- Sc3CrS6 (space group R-3, no. 148): ML-r²SCAN direction-averaged phonon thermal conductivity of the isotopically pure crystal at 300 K from the Boltzmann transport equation with r2SCAN 6 W/m-K
- Sr3NiO4 (space group Pmmm, no. 47), 300 K: ML-r²SCAN lattice thermal conductivity κ_pure of isotopically pure material 8 W/m-K
- NaPbAs3O9 (space group P-1, no. 2), 300 K: ML-r²SCAN lattice thermal conductivity κ_pure of isotopically pure material 1.0 W/m-K
- PbBi6Te10 (space group R-3m, no. 166), 300 K: ML-r2SCAN+rVV10 lattice thermal conductivity κ_pure of isotopically pure material 1.3 W/m-K
- NiGeS (space group P2_13, no. 198), temperature: 300: ML-r2SCAN+rVV10 direction-averaged phonon thermal conductivity of the isotopically pure crystal at 300 K from the Boltzmann transport equation with r2SCAN 21 W/m-K
- Y4Zr6Sc2Se6S15 (space group P-3m1, no. 164), 300 K: ML-r²SCAN lattice thermal conductivity κ_pure of isotopically pure material 5 W/m-K
- Ba4Sr2NdAgHf8O24 (space group Pmm2, no. 25): ML-r²SCAN direction-averaged phonon thermal conductivity of the isotopically pure crystal at 300 K from the Boltzmann transport equation with r2SCAN 2.2 W/m-K
- MgZnV(BiO4)2F2 (space group P-1, no. 2), 300 K: ML-r2SCAN+U lattice thermal conductivity κ_pure of isotopically pure material 2.2 W/m-K
- Cu4OI2 (space group Cmme), at 300 K: ML-r²SCAN lattice thermal conductivity κ_pure of isotopically pure material 0.7 W/m-K
- MgNi(CO3)2 (space group R-3), at 300 K: ML-r2SCAN+U lattice thermal conductivity κ_pure of isotopically pure material 14 W/m-K
- sodium hydride (space group Fm-3m, no. 225), 300 K: ML-r²SCAN lattice thermal conductivity κ_pure of isotopically pure material 15 W/m-K
- yttrium oxytelluride (space group I4/mmm, no. 139), temperature: 300: ML-r²SCAN direction-averaged phonon thermal conductivity of the isotopically pure crystal at 300 K from the Boltzmann transport equation with r2SCAN 7 W/m-K